The room-temperature ML-estimated bulk modulus of LuCd3Mn4O12 comes to 220 GPa.
The room-temperature ML-estimated bulk modulus of Rb2SeBr6 comes to 15 GPa.
The room-temperature ML-estimated bulk modulus of Mg2PbO4 comes to 110 GPa.
The room-temperature ML-estimated bulk modulus of Ba5As3H comes to 32 GPa.
The room-temperature ML-estimated bulk modulus of DyMgZrFe comes to 66 GPa.
The room-temperature ML-estimated bulk modulus of Mg3V2Al18 comes to 100 GPa.
The room-temperature ML-estimated bulk modulus of CaZrI6 comes to 12 GPa.